Estimates, from a fitted model

Columns: ML-estimated lattice constant a [Å]; ML-estimated formation enthalpy [eV per atom]; ML-estimated volume per atom [Å³]
KCu2 [P63/mmc]: 5.593, 0.13, 22
La₂O₇PTi [Fd3̄m]: 9.28, -3.5, 13.1
SrSmSiH [P3m1]: 4.546, -0.67, 23
Ce₅In₃Br (cerium indium bromide) [P6₃/mcm]: 10.22, -0.78, 30
TlZnTe2 [I-4m2]: 6.81, -0.37, 30
selenium dichloride (SeCl₂) [Fm3̄m]: 9.08, -0.33, 29
Pr₂Ge₂Pb [P4/mbm]: 7.68, -0.80, 25
RbRh [I41/acd]: 5.723, 0.22, 36